A machine-learned model estimated all of the following values to approximate the stated functional; they are not calculations or measurements. Some random noise has been added.

Modelling the Cd(0001)-on-polar orthorhombic hafnia-type HfO2(110) interface carrying 1.0e15 F atoms per square centimetre (remark: not checked against measurements) with ML-estimated r2SCAN, one finds that the relaxed work of adhesion is 1.8 J/m2.
If ML-estimated r2SCAN is used for Cd(0001) on LiTaO3(11-20) (lithium niobate structure) with 6.2e14 N atoms per square centimetre trapped beneath the film (remark: not checked against measurements), the resulting relaxed work of separation (cost per unit area of detaching the film, with the impurity on the more favourable face) is 0.8 J/m2.
As for an interface between Tl and SiGe(001) containing an extra Au atom between lattice sites (remark: an idealized interface), the dopant segregation energy (positive if the dopant prefers the semiconductor interior to every interface site) with ML-estimated r2SCAN comes out at -2.82 eV.
If you need the defect-pair binding energy (all species neutral, positive for attraction) for a pair of adjacent defects in germanium comprising Ga at a site normally held by Ge and the Ba_Ge substitutional defect, ML-estimated HSE06 gives 0.86 eV.
Property: pair binding energy; system: the Y-on-Al substitution immediately neighbouring the V_Al defect in Al2O3 (R-3c) (remark: all defects neutral); ML-estimated HSE06 value: 0.6 eV.
